Machine-learning estimates, not calculations

face-centered cubic Pt(110) deposited on cubic HfRu(110) / ML-estimated r²SCAN+rVV10 / ideal work of separation (W$_{sep}$) 5.1 J/m2
P4/nmm SmSF(001) on R-3m NaInS2(10-14) / ML-estimated r²SCAN+rVV10 / ideal work of separation (W$_{sep}$) 0.8 J/m2
hexagonal PtSn(10-10) deposited on orthorhombic InOF(100) / ML-estimated r²SCAN+rVV10 (remark: this method failed a lab check: work of separation) / ideal work of separation (W$_{sep}$) 1.3 J/m2
Sc(0001) in contact with molybdenum disilicide-structured WSi$_{2}$(110) / ML-estimated r²SCAN+rVV10 (remark: this method has passed no lab check, and failed one on pairs that react) / separation work 3.7 J/m2
hexagonal WC(10-10) deposited on orthorhombic SrSi$_{6}$N$_{8}$(010) / ML-estimated r²SCAN+rVV10 (remark: this method failed a lab check: work of separation) / ideal work of separation (W$_{sep}$) 2.3 J/m2
orthorhombic Nb$_{2}$B$_{3}$(010) deposited on cubic CoSi$_{2}$(111) / ML-estimated r²SCAN+rVV10 / ideal work of separation (W$_{sep}$) 4.1 J/m2
Sr(001) on KBr(001) (rock salt structure) / ML-estimated r²SCAN+rVV10 (remark: this method failed a lab check: a work of adhesion's change between two substrates) / separation work 0.3 J/m2
Pnma CaZrO3(001) on Pna21 BiInO3(010) / ML-estimated r²SCAN+rVV10 / ideal work of separation (W$_{sep}$) 2.7 J/m2
A15 Nb$_{3}$Te(110) deposited on cubic Nb$_{3}$Pt(110) / ML-estimated r²SCAN+rVV10 / ideal work of separation (W$_{sep}$) 6.3 J/m2
trigonal Sb$_{2}$Te(0001) deposited on orthorhombic LaFeO$_{3}$(100) / ML-estimated r²SCAN+rVV10 (remark: this method failed a lab check: work of separation) / ideal work of separation (W$_{sep}$) 0.4 J/m2
β-Ta$_{2}$N(10-10) deposited on cubic LaRu$_{2}$(110) / ML-estimated r²SCAN+rVV10 / ideal work of separation (W$_{sep}$) 4.2 J/m2
orthorhombic ScGe$_{2}$(010) deposited on A15 Nb$_{3}$Te(110) / ML-estimated r²SCAN+rVV10 / ideal work of separation (W$_{sep}$) 4.4 J/m2